Machine-learning estimates, not calculations

Q: What does ML-estimated r2SCAN+rVV10 give for La(001)/corundum-structured Ga₂O₃(112̄0) (remark: this method failed a lab check: a work of adhesion's change between two substrates)?
A: The W_sep is 3.05 J/m2.

Task: estimate the ML-estimated r2SCAN+rVV10 result for a film of cubic BAs(111)A on hexagonal InGaO₃(0001).
Answer: W_sep 2.28 J/m2

Q: What does ML-estimated r2SCAN+rVV10 give for a film of rhombohedral Ti₂O₃(112̄0) on monoclinic Pt₃Si(111̄)?
A: The W_sep is 2.59 J/m2.

Q: What does ML-estimated r2SCAN+rVV10 give for a film of hexagonal NbN(101̄1) on chalcopyrite-type CuPN₂(100) (remark: this method failed a lab check: work of separation)?
A: The W_sep is 3.44 J/m2.

Q: What does ML-estimated r2SCAN+rVV10 give for Cmcm ScGe(010) on P63mc PbI2(0001) [4H polytype] (remark: this method failed a lab check: work of separation)?
A: The W_sep is 0.5 J/m2.

Q: What does ML-estimated r2SCAN+rVV10 give for a film of cubic GaAs(110) on half-Heusler DyNiSb(110)?
A: The W_sep is 1.29 J/m2.

Q: What does ML-estimated r2SCAN+rVV10 give for Fm-3m ThSe(100) on Fd-3m MgCu2(100)?
A: The W_sep is 1.58 J/m2.

Task: estimate the ML-estimated r2SCAN+rVV10 result for a film of tetragonal WSi₂(110) on tetragonal TiAl(001).
Answer: W_sep 4.96 J/m2

Q: What does ML-estimated r2SCAN+rVV10 give for P-6m2 NbN(10-10) on Pbcn Rh2S3(001) (remark: this method failed a lab check: work of separation)?
A: The W_sep is 0.77 J/m2.

Q: What does ML-estimated r2SCAN+rVV10 give for a film of cubic LaRh₂(111) on orthorhombic BaPd(010)?
A: The W_sep is 1.52 J/m2.

Q: What does ML-estimated r2SCAN+rVV10 give for a film of cubic Ti₂C(100) on cubic InP(100) (remark: this method failed a lab check: work of separation)?
A: The W_sep is 3.08 J/m2.

Task: estimate the ML-estimated r2SCAN+rVV10 result for a film of orthorhombic TcP₃(100) on monoclinic ZnSiO₃(100).
Answer: W_sep 0.87 J/m2

Task: estimate the ML-estimated r2SCAN+rVV10 result for a film of hexagonal Ti(0001) on cubic Nb₃Pt(100).
Answer: W_sep 4.8 J/m2

Task: estimate the ML-estimated r2SCAN+rVV10 result for a film of fcc Ac(110) on orthorhombic PtGe(101).
Answer: W_sep 2.68 J/m2

Q: What does ML-estimated r2SCAN+rVV10 give for a film of hexagonal Y₅Ge₃(0001) on CaCu5-type YCo₅(0001)?
A: The W_sep is 3.78 J/m2.

Q: What does ML-estimated r2SCAN+rVV10 give for a film of antifluorite K₂S(110) on tetragonal BaMoO₄(101)?
A: The W_sep is 0.74 J/m2.